Machine-learning estimates for real and hypothetical materials:

ML-r²SCAN run on Gd2ZnTiO6 (P21/c), at 300 K finished: median free path ℓ of the phonons that carry heat = 39 nm
ML-r²SCAN run on Dy6Au2Al (C2/m, No. 12) finished: cohesive energy Ec including the spin-orbit interaction = 4.46 eV/atom
ML-r²SCAN run on ZrWPt2 (Fm-3m, No. 225) finished: volume = 16.8 Å3/atom
ML-r²SCAN run on Ba2MnPt3Sn4 (P2/m, No. 10) finished: maximum Drude plasma frequency = 4.00 eV
ML-r2SCAN+rVV10 run on KLi2NbSe4 (P-1, No. 2) finished: conduction-band density-of-states effective mass = 3.1 m₀
ML-r²SCAN run on MnSnSb2Se8(010) surface (Cmmm, No. 65) finished: half the trace of the surface stress tensor (tensile positive) = 0.45 N/m
ML-r²SCAN run on CaPd2Si (R-3m, No. 166) finished: plasmonic quality factor −ε1/ε2 at 633 nm = 0.83
ML-r²SCAN run on Sc4MgPdAl2 (R-3m, No. 166) finished: bulk resistivity × electron mean free path = 24.7 ×10⁻¹⁶ Ω m²
ML-r²SCAN run on GdMoB4 (Pbam, No. 55) finished: elastic constant C44 = 202.9 GPa
ML-r2SCAN+rVV10 run on Mg9In18GaSn3Pd6 (I4/mmm, No. 139) finished: reflectivity for light of wavelength 633 nm = 76.3 %
ML-r²SCAN run on EuRhAl4Si2 (P4/mmm) finished: elastic constant C11 = 172 GPa
ML-r2SCAN+rVV10 run on interface between antimony(0001) and rock salt-structured vanadium carbide (110) finished: vertical distance across the interface = 2.06 angstrom